Estimates for ideal, clean interfaces

| Crystal | Theory | Remark | Result |
|---|---|---|---|
| P4/nmm SrHBr(001) on P42/mnm ZnSb2O6(100) | ML-r2SCAN+rVV10 | - | work per unit area to separate the interface into two free surfaces 0.34 J/m² |
| tantalum diantimonide (201̄) [C2/m]/lanthanum monosulfide (100) [Fm3̄m] | ML-r2SCAN+rVV10 | - | work per unit area to separate the interface into two free surfaces 1.47 J/m² |
| SrPd₂(111) [Fd3̄m]/zirconia(111) [Fm3̄m] | ML-r2SCAN+rVV10 | this method failed a lab check: work of separation | work per unit area to separate the interface into two free surfaces 1.19 J/m² |
| Fm-3m Rh2P(100) on Pm-3n Cr3Si(100) | ML-r2SCAN+rVV10 | - | work per unit area to separate the interface into two free surfaces 5.04 J/m² |
| diiridium phosphide (100) [Fm3̄m]/zinc phosphide (001) [P4₂/nmc] | ML-r2SCAN+rVV10 | this method failed a lab check: work of separation | work per unit area to separate the interface into two free surfaces 3.77 J/m² |
| potassium(110) [Im3̄m]/gallium selenide (0001) [P6̄m2] | ML-r2SCAN+rVV10 | this method failed a lab check: work of separation | work per unit area to separate the interface into two free surfaces 0.5 J/m² |
| K(110) on TiSi-ended Ti5Si3(10−11) (Mn5Si3 structure) | ML-r2SCAN+rVV10 | this method has passed no lab check, and failed one on pairs that react | reversible work per unit area to separate the interface into two free surfaces 0.94 J/m² |
| vanadium(110) on tungsten trioxide (1̄01) | ML-r2SCAN+rVV10 | this method failed a lab check: a work of adhesion's change between two substrates | reversible work per unit area to separate the interface into two free surfaces 2.25 J/m² |
| tantalum phosphide (001) [I4₁md]/lithium(100) [Im3̄m] | ML-r2SCAN+rVV10 | - | work per unit area to separate the interface into two free surfaces 2.6 J/m² |
| Ti₄O₅(001) [I4/m]/lead fluorobromide (001) [P4/nmm] | ML-r2SCAN+rVV10 | this method failed a lab check: work of separation | work per unit area to separate the interface into two free surfaces 0.71 J/m² |
| nickel monoaluminide (110) [Pm3̄m]/Mo₃Al₂C(110) [P4₁32] | ML-r2SCAN+rVV10 | - | work per unit area to separate the interface into two free surfaces 3.41 J/m² |
| iridium(111) [Fm3̄m]/copper dialuminide (101) [I4/mcm] | ML-r2SCAN+rVV10 | - | work per unit area to separate the interface into two free surfaces 4.61 J/m² |
| P6/mmm YbSi2(11-21) on P213 RhSi(110) | ML-r2SCAN+rVV10 | - | work per unit area to separate the interface into two free surfaces 2.42 J/m² |
| Ti₅Al₂C₃(0001) [R3̄m]/YRh₂(100) [Fd3̄m] | ML-r2SCAN+rVV10 | - | work per unit area to separate the interface into two free surfaces 4.03 J/m² |
| Fm-3m Co2FeAl(111) on P-3m1 PtS2(0001) | ML-r2SCAN+rVV10 | this method failed a lab check: work of separation | work per unit area to separate the interface into two free surfaces 2.24 J/m² |
| titanium aluminide (101) on tantalum pentoxide (111) | ML-r2SCAN+rVV10 | this method failed a lab check: a work of adhesion's change between two substrates | reversible work per unit area to separate the interface into two free surfaces 1.82 J/m² |
| palladium monosilicide (011) [Pnma]/tin dioxide (101) [P4₂/mnm] | ML-r2SCAN+rVV10 | this method failed a lab check: work of separation | work per unit area to separate the interface into two free surfaces 2.06 J/m² |
| cadmium sulfide (100) [F4̄3m]/Cs₂HgO₂(101) [I4/mmm] | ML-r2SCAN+rVV10 | - | work per unit area to separate the interface into two free surfaces 0.65 J/m² |
| Y₅Si₃(0001) [P6₃/mcm]/gallium oxide (0001) [R3̄c] | ML-r2SCAN+rVV10 | this method failed a lab check: work of separation | work per unit area to separate the interface into two free surfaces 3.07 J/m² |
| tungsten(110) on yttrium monosilicide (010) | ML-r2SCAN+rVV10 | this method has passed no lab check, and failed one on pairs that react | reversible work per unit area to separate the interface into two free surfaces 2.66 J/m² |
| scandium monoselenide (100) [Fm3̄m]/BaNbO₃(100) [Pm3̄m] | ML-r2SCAN+rVV10 | - | work per unit area to separate the interface into two free surfaces 1.29 J/m² |
| magnesium selenide (100) [Fm3̄m]/hafnium silicate (101) [I4₁/amd] | ML-r2SCAN+rVV10 | - | work per unit area to separate the interface into two free surfaces 1.04 J/m² |
| P4/mmm MnPt(001) on P31c Ge3N4(10-10) | ML-r2SCAN+rVV10 | this method failed a lab check: work of separation | work per unit area to separate the interface into two free surfaces 3.01 J/m² |
| nickel arsenide (101̄0) [P6₃/mmc]/hafnium oxide (100) [P4₂/nmc] | ML-r2SCAN+rVV10 | this method failed a lab check: work of separation | work per unit area to separate the interface into two free surfaces 0.89 J/m² |